| Compound | Space group | Theory | Result |
|---|---|---|---|
| monoclinic TaON(111)/P2Se3(100) (Pnma) | - | ML-r2SCAN+rVV10 | shortest distance across 2.23 Å |
| Cs2Mn2Br3Cl3 | R-3m | ML-r2SCAN+rVV10 | electron mass (in the ab plane) 2.44 m_e |
| Ti5V4Zn6Cu15 | P-3m1 | ML-r²SCAN | reflectance (450 nm) 48.7 % |
| TiFeC2 | P4/nmm | ML-r²SCAN | transverse sound speed 5.22 km/s |
| SrAgSn | Imm2 | ML-r²SCAN | plasmonic quality −ε1/ε2 at 633 nm 0.00 |
| YPd2 | P6/mmm | ML-r²SCAN | interband ε2 (1 eV) 14.5 |
| HfTa4Nb3 | P4/mmm | ML-r²SCAN | reflectance (dip in reflectance) 40.5 % |
| SnNi3Mo4O12 | P4/nmm | ML-r2SCAN+U shifted to the HSE06 gap | onset of direct absorption at 1 per μm 1.86 eV |